Estimated by a model fitted to DFT

compound, method, remark, interface separation energy [J/m2]
R-3m PdCoO2(0001) on Pnma Pt3Ge2(001), ML-estimated r2SCAN+rVV10, -, 3.4
film of Pd4Se(001) on Ge2ON2(110), ML-estimated r2SCAN+rVV10, this method failed a lab check: work of separation, 2.2
film of CuAl(10-1) on Si2N2O(110), ML-estimated r2SCAN+rVV10, this method failed a lab check: work of separation, 1.9
film of Yb(111) on ZrRu(100), ML-estimated r2SCAN+rVV10, -, 3.3